Properties predicted by machine learning for known or invented materials (not simulated directly)

[ML-r2SCAN+rVV10] LaBi3S6 (P21/m): static dielectric constant ε0 = 35.9
[ML-r2SCAN+rVV10 with HSE06 band edges] W2C(101) deposited on TiO2(100) (P42/mnm), fit 3 (remark: this method failed a lab check): Ec − EF at the interface = 0.51 eV
[ML-r2SCAN] TaTi5Co15Si3B3 (P3): modulus of elasticity in shear = 123 GPa
[ML-r2SCAN+rVV10] BaIr2P2 (I4/mmm): estimated band gap = 0.00 eV
[ML-r2SCAN with HSE06's shift] a-W–Zn–Ge–Si–O (12.3 at.% W, 12 at.% Zn, 4.7 at.% Ge, 4.3 at.% Si and 66.8 at.% O) (remark: a learned potential made the glass; this method failed a lab check): estimated optical band gap (Tauc) = 4.34 eV
[an ML model of a dielectric-dependent hybrid + spin-orbit coupling] PbTiO3/YAl0.75Sc0.25O3 on KTa0.5Sb0.5O3(001) (remark: this method failed a lab check): conduction band offset Ec(second layer) − Ec(first layer) = 3.16 eV
[ML-r2SCAN+rVV10] amorphous Ti52Ba22Si18Bi8 oxide (remark: a learned potential made the glass): Young modulus = 74 GPa
[ML-r2SCAN] Zr8C3N3 (P4122): modulus of elasticity in shear = 121 GPa
[ML-r2SCAN] PtGe/Ga2AsSb(110) Schottky junction: specific interface energy γi = 0.43 J/m²
[ML-r2SCAN] a-Ga–Zn–O (27.6 at.% Ga, 15.5 at.% Zn and 56.9 at.% O) (remark: a learned potential made the glass): dielectric constant κ (static) = 11.7
[ML-r2SCAN+rVV10] bilayer MnP (remark: this method failed a lab check): W_sep = 0.434 J/m²
[ML-r2SCAN] Ba2Ca3Ga15Ag10 (R-3): plasma frequency = 3.35 eV
[ML-r2SCAN+rVV10] Bi2Te2S (Pnma): bulk modulus K = 26.6 GPa
[ML-r2SCAN+rVV10] PtHfSiSe6 (Pm): formation energy = -0.79 eV/atom
[ML-r2SCAN+rVV10] AuZn2Bi (P4/nmm): estimated band gap = 0.00 eV
[ML-r2SCAN+rVV10] BiF3 (R-3): average electron effective mass = 1.85 m₀
[ML-r2SCAN] La2Y3ZrScO11 (Cm): hole effective mass = 2.87 m₀
[ML-r2SCAN] Y3Pd8Tl (R3m): estimated band gap = 0.00 eV
[ML-r2SCAN] Pd3NiGe (C2/m): formation energy = -0.26 eV/atom
[ML-r2SCAN+U] Ti2IrO6 (P21/c): estimated band gap = 0.13 eV
[ML-HSE06] SrPr2Al2O7 (P21): electronic part of the relative permittivity (εel) = 3.53
[ML-r2SCAN+rVV10] Sr2ZnP2 (Ibam): modulus of elasticity in shear = 31.0 GPa
[ML-r2SCAN+rVV10 with HSE06 band edges] P63/mmc LaSeF(10-10) on Fd-3m Ge(100): valence band offset Ev(film) − Ev(substrate) = -1.82 eV
[ML-r2SCAN+rVV10] a-Si–Al–B–P–O (18.6 at.% Si, 13.9 at.% Al, 1.8 at.% B, 1.4 at.% P and 64.3 at.% O) (remark: a learned potential made the glass): mass density = 2.42 g/cc
[ML-r2SCAN+rVV10 with HSE06 band edges] Ia-3 La2O3(110) on I-4 InPS4(100): valence band offset Ev(film) − Ev(substrate) = 0.58 eV
[ML-HSE06 + spin-orbit coupling] junction between In0.3125Ga0.6875As0.75P0.25 and InP (substrate: InP(001)) (remark: this method failed a lab check): valence band offset Ev(first layer) − Ev(second layer) = 0.47 eV
[ML-r2SCAN+U] yavapaiite-type BaTiP2O8 (remark: without LO-TO splitting): highest optical phonon frequency at Γ = 1198 cm^-1
[ML-r2SCAN+D3] Co5P3Rh4Pb9 (P63mc): bulk modulus K = 94 GPa
[ML-r2SCAN with hybrid band edges] amorphous Al1O0.6N0.6 on InAs (remark: a learned potential made the glass; this method failed a lab check): conduction band offset Ec(insulator) − Ec(semiconductor) = 2.83 eV
[ML-r2SCAN] NaAlH3 (P21/c): formation energy = -0.18 eV/atom
[ML-r2SCAN+rVV10] Mg6Sn3As2Se15 (P2/m): average electron effective mass = 0.28 m₀
[ML-r2SCAN] TiSn (001) (I41/amd): vacuum work function = 3.95 eV